Surrogate-model predictions

At the estimated r2SCAN+rVV10 level, trigonal SnSe2(0001) deposited on rhombohedral NaYS2(0001) shows a work of separation of 0.4 J m-2. At the estimated r2SCAN+rVV10 level, I-42d CuAlS2(110) on C2/m AlNbO4(110) shows a work of separation of 1.15 J m-2. According to estimated r2SCAN+rVV10, I4/mmm In(001) on P63mc GaN(0001)A (remark: this method failed a lab check: work of separation) has a work of separation of 2.15 J m-2. At the estimated r2SCAN+rVV10 level, RuAl(110) on SiO2(101) (α-cristobalite structure) (remark: this method failed a lab check: a work of adhesion's change between two substrates) shows a work of separation of 0.38 J m-2. According to estimated r2SCAN+rVV10, I41/amd Sn(101) on P42/mnm MnO2(100) (remark: this method failed a lab check: work of separation) has a work of separation of 1.24 J m-2. According to estimated r2SCAN+rVV10, tetragonal Ni3P(110) deposited on cubic ZrRh3(100) has a work of separation of 3.73 J m-2. According to estimated r2SCAN+rVV10, orthorhombic CaAg(111) deposited on H-phase Ti2AlN(0001) has a work of separation of 2.42 J m-2. According to estimated r2SCAN+rVV10, tetragonal TiAlN2(110) [rock salt (100)] deposited on hexagonal LiPd(0001) has a work of separation of 2.39 J m-2.